Machine-learning estimates for real and hypothetical materials:

We ran ML-r2SCAN with HSE06 band edges on PtTe in contact with N-terminated diamond(001) (remark: this method failed a lab check) and found that its Schottky barrier Φn is 3.3 eV. We ran ML-r2SCAN with HSE06 band edges on Nb3In in contact with AlN(0001) (remark: this method failed a lab check) and found that its Schottky barrier Φn is 2.5 eV. We ran ML-r2SCAN with HSE06 band edges on Zr5Ge3 in contact with Ga2AsSb(110) (remark: this method failed a lab check) and found that its Schottky barrier Φn is 0.1 eV. We ran ML-r2SCAN with HSE06 band edges on Ru2P on α-Ga2O3(0001) (remark: this method failed a lab check) and found that its Schottky barrier Φn is 1.5 eV.